{"compound": "NbPtSi contact to GaN(101̄0)", "method": "ML-DFT (r2SCAN)", "interface energy [J/m²]": 1.79}
{"compound": "Pt₃Sn contact to InAs(001)", "method": "ML-DFT (r2SCAN)", "interface energy [J/m²]": 0.39}
{"compound": "YSi contact to CdTe(001)", "method": "ML-DFT (r2SCAN)", "interface energy [J/m²]": -0.28}
{"compound": "C₄₉-TiSi₂ contact to CdS(0001̄)", "method": "ML-DFT (r2SCAN)", "interface energy [J/m²]": 0.00}
{"compound": "NiB on InAlP2(001)", "method": "ML-DFT (r2SCAN)", "interface energy [J/m²]": 0.87}
{"compound": "Zr contact to H-terminated diamond(111)", "method": "ML-DFT (r2SCAN)", "interface energy [J/m²]": 0.76}
{"compound": "ScB₁₂ contact to InAlAs₂(001)", "method": "ML-DFT (r2SCAN)", "interface energy [J/m²]": 1.53}
{"compound": "La₂Ni₃ contact to 3C-SiC(110)", "method": "ML-DFT (r2SCAN)", "interface energy [J/m²]": 1.26}